Estimates for ideal, clean interfaces

| compound | functional | remark | work of separation (WoS) [J/m2] |
|---|---|---|---|
| KF(100) (Fm-3m)/CuI(100) (F-43m) | ML-estimated r²SCAN+rVV10 | - | 0.18 |
| YIr2(111) (Fd-3m)/ZrRh3(111) (Pm-3m) | ML-estimated r²SCAN+rVV10 | - | 4.4 |
| HoHg(100) (Pm-3m)/ZrO2(100) (Pca2_1) | ML-estimated r²SCAN+rVV10 | this method failed a lab check: work of separation | 2.87 |
| Cmcm YGe3(001) on C2/m Nb6C5(11-1) | ML-estimated r²SCAN+rVV10 | - | 2.72 |
| P63/mmc Ti2GaC(0001) on P63/mcm Hf5Al3N(0001) | ML-estimated r²SCAN+rVV10 | - | 4.1 |
| HfN(100) (Fm-3m)/CuInSe2(110) (I-42d) | ML-estimated r²SCAN+rVV10 | this method failed a lab check: work of separation | 1.44 |
| C2/c Nb2O5(100) on Fm-3m Cs2GeF6(111) | ML-estimated r²SCAN+rVV10 | - | 0.25 |
| Im-3m W(110) on I-42d AgInTe2(110) | ML-estimated r²SCAN+rVV10 | this method failed a lab check: work of separation | 2.12 |
| Mo5Si3(110) (I4/mcm)/Sn2S3(001) (Pnma) | ML-estimated r²SCAN+rVV10 | this method failed a lab check: work of separation | 2.15 |
| P-62m Pd2Si(10-10) on P213 CoSi(111) | ML-estimated r²SCAN+rVV10 | - | 3.82 |
| Pnma Cr3C2(001) on I4/mmm SrGa4(101) | ML-estimated r²SCAN+rVV10 | - | 2.97 |
| C2/m HgCdO2(11-1) on P213 RuGe(100) | ML-estimated r²SCAN+rVV10 | - | 1.52 |